Machine-learning estimates, not calculations

At the ML-HSE06 level, Ge on Al's site next to interstitial C in rhombohedral LaAlO3 (remark: shallow levels aren't counted) shows a +2/+1 charge-state transition energy above the VBM of 2.79 eV.
According to ML-HSE06, In at a site normally held by Ce and one Si atom in place of a host O atom side by side in ceria (CeO2) (remark: shallow levels aren't counted) has a transition level above valence band (-1/-2) of 2.85 eV.
According to ML-predicted HSE06, a Fe_Al substitution next to an extra, interstitial C atom in α-Al2O3 (remark: shallow levels aren't counted) has a ε(-1/-2) above the valence band maximum of 5.75 eV.
At the ML-estimated HSE06 level, a complex of a vacancy left by a missing Zn atom and an extra Fe atom between lattice sites at nearest-neighbour separation in wurtzite ZnO (P63mc) (remark: shallow levels aren't counted) shows a transition level for +1/0 relative to the VBM of 0.96 eV.
According to ML-predicted HSE06, one Zn atom in place of a host C atom as a nearest neighbour of the O_i defect in 4H-SiC (remark: shallow levels aren't counted) has an energy of the 0/-1 transition above the valence band top of 1.67 eV.
According to surrogate HSE06, the 1NN complex of F substituting for N with the Co_i defect in wurtzite GaN (P63mc) (remark: shallow levels aren't counted) has a ε(+4/+3) − E_V of 0.56 eV.
At the ML-estimated HSE06 level, C on the O sublattice with interstitial Be as its nearest neighbour in β-Ga2O3 (remark: shallow levels aren't counted) shows a +2/0 level relative to the VBM of 2.44 eV.
According to surrogate HSE06, substitutional Ag on the Si site as a nearest neighbour of Mg substituting for Si in α-quartz SiO2 (P3221) (remark: shallow levels aren't counted) has a ε(-4/-5) above the valence band maximum of 5.42 eV.
At the ML-predicted HSE06 level, Y replacing an Al atom beside W at an Al site in wurtzite AlN (remark: shallow levels aren't counted) shows a +3/+2 level, VBM-referenced of 1.56 eV.
At the ML-predicted HSE06 level, magnesium on the molybdenum site next to phosphorus substituting for sulfur in molybdenite (MoS2) (P63/mmc) (remark: shallow levels aren't counted) shows an energy of the 0/-1 transition above the valence band top of 0.23 eV.
At the estimated HSE06 level, O on C's site next to interstitial Mn in C (Fd-3m) (remark: shallow levels aren't counted) shows a location of ε(0/-1) above the valence band edge of 3.78 eV.
At the ML-predicted HSE06 level, B on Hf's site next to Nb on Hf's site in o-HfO2 (Pca21) (remark: shallow levels aren't counted) shows a E(-5/-6) − E_VBM of 6.06 eV.
At the ML-estimated HSE06 level, the Ba_Al-Be_Al pair in zinc-blende AlAs (remark: shallow levels aren't counted) shows a -1/-2 level, VBM-referenced of 1.24 eV.
According to estimated HSE06, the Nb_Mg-Ti_Mg complex in MgO (Fm-3m) (remark: shallow levels aren't counted) has a transition level for +1/0 relative to the VBM of 5.3 eV.
At the ML-predicted HSE06 level, the Cu interstitial immediately neighbouring one Mg atom in place of a host W atom in 2H-WSe2 (P63/mmc) (remark: shallow levels aren't counted) shows a 0/-1 level, VBM-referenced of 0.29 eV.
According to ML-predicted HSE06, Sn at a Zn site beside Na on the Zn site in ZnTe (F-43m) (remark: shallow levels aren't counted) has a +1/-1 ionization level above the VBM of 1.25 eV.
At the surrogate HSE06 level, the F_i-F_i pair in zinc-blende InP (remark: shallow levels aren't counted) shows an energy of the 0/-2 transition above the valence band top of 0.92 eV.
According to ML-HSE06, Zn on Si's site next to interstitial O in β-Si3N4 (P63/m) (remark: shallow levels aren't counted) has a 0/-1 ionization level above the VBM of 0.82 eV.
At the ML-estimated HSE06 level, the first-neighbour pair formed by the Al-on-Y substitution and the Cl-on-O substitution in bixbyite Y2O3 (remark: shallow levels aren't counted) shows a 0/-1 level relative to the VBM of 5.33 eV.
At the ML-HSE06 level, B on Zr's site next to W on Zr's site in monoclinic ZrO2 (remark: shallow levels aren't counted) shows a ε(-1/-2) above the valence band maximum of 4.88 eV.
At the estimated HSE06 level, a complex of In substituting for Hf and a N interstitial in Hf0.5Zr0.5O2 in hafnia's polar orthorhombic form, with Hf and Zr in alternate (001) planes (remark: shallow levels aren't counted) shows a transition level above valence band (+1/0) of 2.21 eV.
According to surrogate HSE06, the C_i defect next to a single Li interstitial in Si-I (remark: shallow levels aren't counted) has a ε(+1/0) above the valence band maximum of 0.52 eV.
According to ML-predicted HSE06, a nearest-neighbor pair of interstitial Ni and La on the Hf site in HfSiO4 (I41/amd) (remark: shallow levels aren't counted) has a +2/+1 thermodynamic level (from VBM) of 1.3 eV.
At the ML-estimated HSE06 level, a complex of a vacancy on the gallium site and a potassium interstitial in zinc-blende GaAs (remark: shallow levels aren't counted) shows a -1/-2 level relative to the VBM of 0.19 eV.